O₃PbSn (#1) / ML-r²SCAN+U / electron effective mass m* 0.65 m0
Ba3AlHO4 (I4/mcm) / ML-DFT-r2SCAN / electron effective mass m* 1.68 m0
C₁₄H₁₃N₅O₅ (#2) / ML-r²SCAN+rVV10 / electron effective mass m* 8.9 m0
Na2ReBr6 (Cccm) / ML-r²SCAN+rVV10 / electron effective mass m* 3.6 m0
Ag₈Cl₆Se (#148) / ML-DFT-r2SCAN / electron effective mass m* 0.276 m0
Bi₄Ge₄N₄S₃Se (#2) / ML-r²SCAN+rVV10 / electron effective mass m* 0.30 m0
Al₂BiO₄ (#126) / ML-DFT-r2SCAN / electron effective mass m* 1.60 m0
BeH₁₂K₃N₆Rb (#2) / ML-DFT-r2SCAN / electron effective mass m* 0.51 m0
Cl₆K₂NaRh (#2) / ML-r²SCAN+rVV10 / electron effective mass m* 1.43 m0
N₂OTi₂ (#12) / ML-DFT-r2SCAN / electron effective mass m* 0.89 m0
B₂HfLi₂O₆ (#12) / ML-DFT-r2SCAN / electron effective mass m* 1.15 m0
Cs₃KMo₂O₈ (#164) / ML-DFT-r2SCAN / electron effective mass m* 4.3 m0
YAtBr2 (P63/m) / ML-r²SCAN+rVV10 / electron effective mass m* 1.48 m0
O₃Sr (#41) / ML-HSE06 with spin-orbit coupling where it matters, over all directions / electron effective mass m* 1.10 m0
KNiO₈S₂ (#147) / ML-r²SCAN+U / electron effective mass m* 5.6 m0
Na2SnP2 (Ibam) / ML-r²SCAN+rVV10 / electron effective mass m* 0.67 m0
BaMg2Si2O7 (P-1) / ML-DFT-r2SCAN / electron effective mass m* 0.46 m0
CdCs₂HfO₄ (#12) / ML-HSE06 with spin-orbit coupling where it matters, over all directions / electron effective mass m* 0.47 m0
Sc4Zr3O12 (P-1) / ML-r²SCAN+rVV10 / electron effective mass m* 3.8 m0
B₃Br₃Mg₉N₁₀Na₆ (#1) / ML-DFT-r2SCAN / electron effective mass m* 0.39 m0
Ba₃Sb₂ (#164) / ML-r²SCAN+rVV10 / electron effective mass m* 0.43 m0
Ba₂CrMoO₆ (#12) / ML-r²SCAN+U / electron effective mass m* 1.76 m0
PSe₂TbTeTl (#12) / ML-r²SCAN+rVV10 / electron effective mass m* 0.48 m0
GaIn₃S₁₉Sc₆ (#4) / ML-r²SCAN+rVV10 / electron effective mass m* 1.69 m0
Ti2V2O7 (P-1) / ML-DFT-r2SCAN / electron effective mass m* 8.0 m0
BiCa₂GdO₆ (#14) / ML-DFT-r2SCAN / electron effective mass m* 0.76 m0
Cs2SeO2F4 (C2/m) / ML-DFT-r2SCAN / electron effective mass m* 1.01 m0
AgCsKNbS₄ (#82) / ML-r²SCAN+rVV10 / electron effective mass m* 1.61 m0
InP₂ (#14) / ML-DFT-r2SCAN / electron effective mass m* 0.36 m0
As₂O₂Sr₅ (#46) / ML-r²SCAN+rVV10 / electron effective mass m* 0.273 m0
F₆GaInK₂ (#139) / ML-DFT-r2SCAN / electron effective mass m* 0.82 m0
MoO₆Sc₃ (#148) / ML-r²SCAN+U / electron effective mass m* 3.4 m0